ML-r2SCAN+U gives orthorhombic SrNiF4 (Cmc21, No. 36) an electron effective mass of 14.2 electron masses.

ML-r2SCAN predicts that cubic YGe4Te (F-43m, No. 216) has a predicted band gap of 0.00 eV.

ML-r2SCAN+rVV10 predicts that rhombohedral RbNa2Ga2Br19 (R-3, No. 148) has a hole mass of 7.2 m_e.

ML-r2SCAN+rVV10 gives neutral V_{B} in tetragonal AgZn2BTe4 (I-42m, No. 121) (at the B-rich extreme) a formation energy of 1.01 eV.

ML-r2SCAN+rVV10 predicts that non-crystalline Hf–Si–B–Zr–O (18.8 at.% Hf, 7.2 at.% Si, 5.1 at.% B, 3.1 at.% Zr and 65.8 at.% O) (remark: a learned potential made the glass) has a Young's modulus of 110 GPa.

ML-r2SCAN+rVV10 with HSE06 band edges predicts that monolayer SnSe2 on Os(0001) (remark: this method failed a lab check) has an electron barrier of 0.32 eV.

ML-r2SCAN+U+rVV10 predicts that orthorhombic BeV4O10 (Pmm2, No. 25) has a predicted band gap of 0.59 eV.

ML-r2SCAN+rVV10 with HSE06 band edges gives Cd(0001) on CaF2(111) (fluorite structure) an electron barrier of 3.48 eV.

ML-r2SCAN gives rhombohedral Cs2CaTa6F18 (R-3, No. 148) a bulk modulus of 26.7 GPa.

ML-r2SCAN+rVV10 with HSE06 band edges gives the BeS(110) (F-43m)/CaPtO3(010) (Cmcm) heterojunction a valence offset (film less substrate) of -0.74 eV.

ML-r2SCAN+rVV10 predicts that hexagonal La4Pt3Te (P63/mmc, No. 194) has a predicted band gap of 0.00 eV.

ML-r2SCAN with HSE06 band edges predicts that N_{O} in monoclinic CaZnSi2O6 (C2/c, No. 15) (remark: further charges may be stable) has a transition level above valence band (+1/0) of 0.64 eV.

ML-r2SCAN gives a-CoZrB (atomic ratio Co:Zr:B = 86:9:5) (remark: a learned potential made the glass; the modulus is about 15% above a fully relaxed glass's) a Young's modulus of 148 GPa.

ML-r2SCAN with HSE06 band edges gives an YIr contact on AlGaAs2(110) (remark: this method failed a lab check) an electron barrier of 0.74 eV.

ML-r2SCAN+rVV10 gives Ra(111) (Im-3m) grown on NbGa3(001) (I4/mmm) (remark: this method failed a lab check) a work of separation of 1.66 J/m².

ML-r2SCAN+rVV10 with HSE06 band edges predicts that 1L-PtSe2 in contact with Au(100) (remark: this method failed a lab check) has an electron barrier of 0.86 eV.